These calculated values have been blurred a little, so none is exact

## monoclinic hafnium oxide, nitrogen–barium complex (N<sub>O</sub>–Ba<sub>Hf</sub>)
approximate HSE06 results
transition level ε(−3/−1) measured from the VBM: 2.85 eV